Calculated results with some random noise added

Within approximate r2SCAN, the Cr_Ta–V_Ta complex in Ta (bcc) is found to have a long-range migration barrier (in all three dimensions) of 1.32 eV. Hf atom at an interstitial site with charge +4 in TiO2 (I41/amd) (anatase) was studied in approximate r2SCAN, where its migration barrier (in all three dimensions) equals 2.08 eV. Within approximate r2SCAN, interstitial B [+3] in polar orthorhombic HfO2 is found to have a diffusion barrier (along [0 0 1]) of 1.11 eV. Within approximate r2SCAN, P atom at an interstitial site, q = -1 in fluorite CaF2 is found to have a migration enthalpy (within the (1 1 1) plane) of 0.49 eV. Within approximate HSE06, Sn(i)(+2) in BN (zinc-blende) is found to have a rate-limiting migration barrier (in all three dimensions) of 6.92 eV. Al(i) in charge state +1 in ZnTe (F-43m) (zinc-blende) was studied in approximate HSE06, where its migration enthalpy (in all three dimensions) equals 0.32 eV. Within approximate r2SCAN, F_O–V_O pair carrying total charge +1 in rhombohedral LiTaO3 is found to have a migration energy (at least along [1 2 -1]) of 2.08 eV. Within approximate r2SCAN, He_int with charge 0 in SiC (F-43m) (3C) is found to have an energy barrier for diffusion (excluding formation) (in all three dimensions) of 1.46 eV. Within approximate r2SCAN, substitutional Cl on the O sublattice diffusing with a O vacancy [+3] in wurtzite BeO (remark: The guest and the vacancy have formal charges of one sign, so they may repel, and be kept together only by the definition) is found to have a hopping barrier for long-range diffusion (within the (0 0 1) plane) of 2.77 eV. Within approximate r2SCAN, F_int carrying total charge +1 in α-Al2O3 (remark: At the highest saddle the closed shell isn't the lowest electronic state) is found to have a rate-limiting migration barrier (within the (0 0 1) plane) of 2.2 eV.